formula	symmetry	system	theory	remark	result
P63/mmc Ti(0001) on Immm K2PtS2(011), fit 2	-	-	ML-r2SCAN+rVV10 with HSE06 band edges	this method failed a lab check	electron injection barrier 0.35 eV
LiVP2O7	P21	neutral O vacancy, O-rich	ML-r2SCAN+U	-	ΔE<sub>f</sub> 4.69 eV
AgZnPS<sub>4</sub>	Pna2<sub>1</sub>	arsenic substituting for sulfur, in the growth that favours it most	ML-r2SCAN with HSE06 band edges	further charges may be stable	E<sub>form</sub> (E<sub>F</sub> at midgap) 1.43 eV
TlSbSe(0 0 1) surface	Pnma	-	ML-r²SCAN	-	E<sub>surf</sub> 0.19 J m-2
Pa<sub>5</sub>N<sub>4</sub>	I4/mmm	-	ML-r²SCAN	-	E<sub>form</sub> -1.47 eV per atom
a-P-Ti (46 at.% Ti, balance P)	-	-	ML-r2SCAN with HSE06's shift	a learned potential made the glass; this method failed a lab check	estimated E<sub>g</sub> (Tauc) 2.67 eV
β-Ga<sub>1.25</sub>Al<sub>0.75</sub>O<sub>3</sub>/β-Ga<sub>0.75</sub>Al<sub>1.25</sub>O<sub>3</sub> (substrate: β-Al<sub>0.5</sub>Ga<sub>1.5</sub>O<sub>3</sub>(−201))	-	-	an ML model of a dielectric-dependent hybrid + SOC	this method failed a lab check	hole barrier from β-Al<sub>0.75</sub>Ga<sub>1.25</sub>O<sub>3</sub> into β-Al<sub>1.25</sub>Ga<sub>0.75</sub>O<sub>3</sub> 0.17 eV
cubic SrSe(100)/cubic SnTe(100) heterojunction	-	-	ML-r2SCAN+rVV10 with HSE06 band edges	-	hole barrier from SrSe into SnTe -1.70 eV
Cs<sub>2</sub>Ni<sub>3</sub>S<sub>4</sub>	P6<sub>3</sub>/mmc	nitrogen substituting for sulfur	ML-r2SCAN+rVV10 with HSE06 band edges	further charges may be stable	(0/−) thermodynamic transition level above the valence band edge 1.54 eV
Ga<sub>0.75</sub>Al<sub>0.25</sub>As/Al<sub>0.8125</sub>Ga<sub>0.1875</sub>As<sub>0.875</sub>P<sub>0.125</sub> (substrate: GaAs(001))	-	-	ML-HSE06 + SOC	this method failed a lab check	electron barrier from Al<sub>0.25</sub>Ga<sub>0.75</sub>As into Al<sub>0.8125</sub>Ga<sub>0.1875</sub>As<sub>0.875</sub>P<sub>0.125</sub> -0.05 eV
film of Pt(001) on SiO<sub>2</sub>(101) (α-cristobalite structure)	-	-	ML-r2SCAN+rVV10 with HSE06 band edges	-	electron injection barrier 4.62 eV
CoAl in contact with a-HfSiO<sub>4</sub>, with 4.5 interfacial O atoms per nm²	-	-	ML-r²SCAN	a learned potential made the glass	unrelaxed interfacial separation energy per unit area 1.99 J m-2